SrClF (P4/nmm, #129), hydrogen interstitial (H(i))
functional: an ML model of the study of a defect (r2SCAN+rVV10, against HSE06's band edges)
remark: further charges may be stable
defect's formation energy in mid-gap, under the growth that favours it: 2.43 eV